Estimates, from a fitted model

Columns: ML-estimated thermal conductivity [W/(m K)]; ML-estimated volume per atom [Å³]; ML-estimated polycrystalline shear modulus [gigapascals]; ML-estimated point of fusion [kelvins]
B7P4 = 84 10.70 152 2100
cerium aluminum sulfide (Ce3AlS6) = 1.29 23.7 31.0 1904
europium aluminum phosphide (Eu5Al2P6) (Pbam, orthorhombic) = 1.93 24.6 34.8 1709
MgZn2Te3 (Cmc21) = 3.31 29.6 18.5 1317
EuCo0.38Ni1.62As2 = 11.4 16.94 38.1 1463
C1.84Na0.16O3 (P212121, orthorhombic) = 3.26 12.33 8.9 491
lithium rubidium bromide (LiRb2Br3) = 0.92 34.1 7.7 802
Ho2P7Co12 = 3.41 12.18 94 1632
cadmium mercury telluride (Cd0.99Hg0.01Te) (F-43m, cubic) = 3.70 33.2 14.2 1309
YSiTe3 = 1.50 32.1 14.9 1269
NaP0.8712B0.0968 = 1.46 22.3 13.2 867
CIn2N3 (P63mc, hexagonal) = 8.6 14.47 32.7 1303
AgMn2Se2 = 1.13 21.7 18.9 1266
chromium manganese sulfide (Cr0.2Mn0.8S) (Fm-3m, cubic) = 2.27 18.07 32.5 1599
OMnSb = 7.0 17.93 27.1 1215
barium iron fluoride (Ba0.92Fe0.08F2) = 1.95 18.55 23.9 1359
Mg3SiO = 3.13 15.21 62 1674
samarium bismuth telluride (SmBiTe) = 12.5 29.9 31.8 1612
KCeCdBiSb2 = 0.79 32.3 16.8 1117
copper zinc chromium selenide (Cu0.61Zn0.39Cr2Se4) = 2.39 20.3 31.7 1406
thallium terbium selenide (TlTbSe2) = 1.08 28.7 23.5 1550
Ba3Bi8Pd4 intermetallic = 9.0 28.3 18.5 1100
ZnS3C = 1.66 19.49 14.9 757
rubidium niobium gallium oxide (RbNbGa2O6) = 2.05 14.18 48.1 1584